Approximate values: calculated results with some random noise added.

According to approximate r2SCAN+rVV10, the work of separation W_sep for WC-type MoP(10-10) deposited on cubic Rb2PbCl6(100) (remark: this method failed a lab check: work of separation) equals 0.33 J m⁻².
For reference, the approximate DFT (r2SCAN) interstitial site energy in the bulk-like region of Ge, referenced to the main interfacial site for Li as an interstitial at the interface of Ge on Si(001) (1.69×10¹⁴ per cm²) is 0.12 eV.
Approximate DFT (r2SCAN) predicts the energy at the top of the highest solute-atom jump for diffusion of the Ge_Ga-V_Ga complex in zinc-blende gallium arsenide (F-43m, q=-2) to be 2.01 eV.
For diffusion of the Sn_Ga-V_Ga complex in zinc-blende gallium arsenide (F-43m, q=-2), the migration energy (Em) for three-dimensional transport at the approximate DFT (r2SCAN) level of theory is 2.2 eV.
As for rhombohedral GeSb2Te4(0001) covered by tetragonal TiAl(101) (remark: this method failed a lab check: a barrier's change between two metals on one substrate), the p-type Schottky barrier with approximate r2SCAN+rVV10 with HSE06 band edges comes out at about -0.01 eV.
The value we adopt for the approximate DFT (r2SCAN) pairing energy for La_Al (q = 0) + V_O (q = -1) -> (La_Al–V_O) (q = -1) (energy cost of separating the pair) of La_Al–V_O in α-alumina (R-3c) is about 2.35 eV.
Result for interfacial Na_i in Si0.5Ge0.5/Si(001) (at a coverage of 1.69 × 10¹⁴ atoms cm⁻²) (remark: the alloy is an ordered stand-in), approximate hybrid DFT (HSE06) level, interface segregation energy E_seg with respect to bulk Si: -0.2 eV.
For the trap level Et − Ev (+1/+2) of Sn_In–V_In in bixbyite indium oxide (remark: the host may rearrange around Sn_In–v_In(+2); the host may rearrange around Sn_In–v_In(+1)), approximate hybrid DFT (HSE06) yields about 1.03 eV.
In approximate r2SCAN+rVV10 with HSE06 band edges, the valence band offset of In2Se3-oct with respect to BiITe associated with a BiITe/In2Se3-oct heterobilayer (remark: this method failed a lab check: barrier for holes) is -1.1 eV.
The segregation energy per defect that approximate DFT (r2SCAN) assigns to the Cu Σ9(221) GB with interstitial C (site 1) and substitutional O (large-volume site) is -0.92 eV.
For migration of the Ta interstitial in ordered ferroelectric Hf0.5Zr0.5O2 (Pc, q=+2, unpaired electrons: 1), the upper-bound estimate of the (0 1 0) in-plane migration energy barrier at the approximate DFT (r2SCAN) level of theory is 2.6 eV.
For substitutional B on Ge site 1 (1 Ti and 4 Ge neighbors) in layer 1 of the a-Ti0.50Ge0.50/Ge interface (sample 1), we find the approximate HSE06 with spin–orbit coupling dopant segregation energy referenced to the bulk to be about 0.24 eV.
For a solid solution of rhodium in palladium at a temperature of 900 K, the approximate DFT (r2SCAN) GB segregation energy at the energetically preferred site is about -0.14 eV.
The migration energy for two-dimensional diffusion in the (0 0 1) plane for migration of the In interstitial in rhombohedral yttrium oxyfluoride (R-3m, q=+1), according to approximate hybrid DFT (HSE06), is about 2.0 eV.
In approximate r2SCAN+rVV10 with HSE06 band edges, the valence band offset of PtSe2 with respect to HfNI associated with a HfNI/PtSe2 heterobilayer (remark: this method failed a lab check: barrier for holes) is -1.00 eV.
With the approximate hybrid DFT (HSE06) functional, the trap level Et − Ev (0/+1) for the point defect V_Y in C-type yttrium oxide (remark: the host may rearrange around v_Y(+1)) works out to 0.83 eV.
